Calculated results with some random noise added

Within approximate hybrid DFT (HSE06), the Va_Al–C_N complex in w-AlN (remark: C_N–v_Al can rearrange into a lower defect; v_Al can rearrange into a lower defect) is found to have a binding energy (positive if they attract) (C_N(-1) + v_Al(-2) → C_N–v_Al(-3)) of -0.22 eV.

A vacancy of O next to interstitial H in tetragonal SrTiO3 in I4/mcm was studied in approximate hybrid DFT (HSE06) (remark: sensitive to the host's soft mode; the perfect host can distort, which the reference lacks), where its binding energy (positive if they attract) (v_O(+2) + H_i(+1) → v_O–H_i(+3)) equals -0.09 eV.

The Ge_Si–Al_Si complex in alpha-quartz SiO2 in P3_221, no. 154 was studied in approximate hybrid DFT (HSE06), where its transition level above valence band (+1/0) equals -0.03 eV.

The F_i–S_O complex in monoclinic HfO2 in P2_1/c, no. 14 was studied in approximate hybrid DFT (HSE06) (remark: S_O–F_i can rearrange into a lower defect; F_i can rearrange into a lower defect), where its binding energy (positive if they attract) (S_O(0) + F_i(-1) → S_O–F_i(-1)) equals 0.35 eV.

The Mg_C–Be_C complex in C in Fd-3m, no. 227 was studied in approximate hybrid DFT (HSE06), where its binding energy (positive if they attract) (Be_C(-1) + Mg_C(+1) → Be_C–Mg_C(0)) equals 6.63 eV.

Within approximate hybrid DFT (HSE06), B on Si's site next to interstitial C in 4H-SiC in P63mc is found to have a binding energy (positive if they attract) (Fermi level at the valence band's top) of 3.94 eV.

Interstitial He (He_i) diffusion in Al in Fm-3m, no. 225 (fcc) was studied in approximate DFT (r2SCAN), where its migration barrier (in all three dimensions) equals 0.14 eV.

Within approximate hybrid DFT (HSE06), the Va_N–F_O complex in sinoite (Si2N2O) (remark: F_O–v_N can rearrange into a lower defect; v_N can rearrange into a lower defect) is found to have a binding energy (positive if they attract) (F_O(+1) + v_N(+1) → F_O–v_N(+2)) of -0.63 eV.

Within approximate hybrid DFT (HSE06), interstitial Co (Co_i) diffusion in In2O3 in Ia-3, no. 206 (bixbyite, triply positive) (remark: At the highest saddle the closed shell isn't the lowest electronic state; If the spin changes on the way, to 2 unpaired electrons, the barrier in r2SCAN in the smaller cell could be as low as 1.27 eV; If the spin changes on the way, to 4 unpaired electrons, the barrier in r2SCAN could be as low as 1.04 eV; If the spin changes on the way, to 4 unpaired electrons, the barrier in HSE06 could be as low as 0.83 eV) is found to have a migration barrier (in all three dimensions) of 1.68 eV.

Within approximate hybrid DFT (HSE06), the Va_Ge–C_Si complex in zinc-blende SiGe (chemically ordered alloy) (remark: C_Si–v_Ge(0) can rearrange into a lower defect; C_Si(0) can rearrange into a lower defect; v_Ge(0) can rearrange into a lower defect) is found to have a binding energy (positive if they attract) (C_Si(0) + v_Ge(0) → C_Si–v_Ge(0)) of 0.13 eV.

Interstitial B (B_i) diffusion in ZrSiO4 in I4_1/amd, no. 141 (zircon-type, triply positive) was studied in approximate DFT (r2SCAN), where its migration barrier (along [0 0 1]) equals 0.79 eV.

The O_S–Cl_S complex in 2H-WS2 was studied in approximate hybrid DFT (HSE06), where its transition level above valence band (+1/0) equals 0.83 eV.

The H_i–Hf_Ge complex in hexagonal GeO2 was studied in approximate hybrid DFT (HSE06) (remark: the host may rearrange around Hf_Ge–H_i(-1); the host may rearrange around H_i(-1)), where its binding energy (positive if they attract) (Hf_Ge(0) + H_i(-1) → Hf_Ge–H_i(-1)) equals 0.78 eV.

As on N's site next to O on N's site in wurtzite GaN in P63mc was studied in approximate hybrid DFT (HSE06), where its binding energy (positive if they attract) (Fermi level at the conduction band's bottom) equals 0.25 eV.

Zn_Cu in cuprite Cu2O was studied in approximate hybrid DFT (HSE06), where its transition level below conduction band (0/-1) equals 0.19 eV.

The Va_Zn–Va_Zn complex in sphalerite (ZnS) was studied in approximate hybrid DFT (HSE06) (remark: v_Zn–v_Zn(0) can rearrange into a lower defect; v_Zn–v_Zn can rearrange into a lower defect), where its binding energy (positive if they attract) (v_Zn(0) + v_Zn(0) → v_Zn–v_Zn(0)) equals 1.05 eV.